Approximate values: calculated results with some random noise added.

The approximate r2SCAN+rVV10 with HSE06 band edges functional places the electron injection barrier for a film of FeB-type ZrGe(010) on orthorhombic YAlO₃(001) (remark: this method failed a lab check: a barrier's change between two metals on one substrate) at about 2.48 eV.
We consider the CuPd(110)/WO₃(001) interface, for which the approximate r2SCAN+rVV10 with HSE06 band edges electron injection barrier is about 0.50 eV.
The electron injection barrier obtained with approximate r2SCAN with HSE06 band edges for the YGa₆/InAlAs₂(001) metal-semiconductor junction (remark: this method failed its lab check) is about 0.4 eV.
The short answer is that the approximate r2SCAN with HSE06 band edges electron injection barrier for the TaC/β-Ga₂O₃(100) metal-semiconductor junction (remark: this method failed its lab check) is 0.2 eV.
Property: electron injection barrier; system: a film of δ-NbN(100) on cubic Na₂S(110) (remark: this method failed a lab check: a barrier's change between two metals on one substrate); approximate r2SCAN+rVV10 with HSE06 band edges value: 0.4 eV.
The approximate r2SCAN+rVV10 with HSE06 band edges prediction for the electron injection barrier of a film of orthorhombic Co₂Si(001) on monoclinic Al₂O₃(100) (remark: this method failed a lab check: a barrier's change between two metals on one substrate) is 3.1 eV.
We consider the ZrAs/AlGaN₂(0001̄) metal-semiconductor junction (remark: this method failed its lab check), for which the approximate r2SCAN with HSE06 band edges electron injection barrier is 0.49 eV.
The electron injection barrier obtained with approximate r2SCAN with HSE06 band edges for the ScCu/3C-SiC(001) metal-semiconductor junction (remark: this method failed its lab check) is 0.63 eV.
For a system consisting of a film of tetragonal TiAlN₂(001) [rock salt (100)] on half-Heusler YNiSb(100) (remark: this method failed a lab check: a barrier's change between two metals on one substrate), the approximate r2SCAN+rVV10 with HSE06 band edges electron injection barrier is about -0.2 eV.
Here the electron injection barrier for a film of cubic LuPd(110) on monoclinic VS₄(111̄) (remark: this method failed a lab check: a barrier's change between two metals on one substrate) is given by approximate r2SCAN+rVV10 with HSE06 band edges as 1.04 eV.
The approximate r2SCAN+rVV10 with HSE06 band edges data give the electron injection barrier for the Tl(0001)/YF₃(010) interface as 2.80 eV.
